Machine-learning estimates, not calculations

ML-predicted HSE06 hybrid DFT run on HfO2 (hafnium(IV) oxide) (space group P2_1/c), Fe interstitial migration, monoclinic, 1+ charge state finished: migration barrier = 2.89 eV
ML-predicted r2SCAN meta-GGA run on SiC (space group P63mc), Mn migration by the interstitial mechanism, 4H, charge 0 finished: migration barrier = 2.43 eV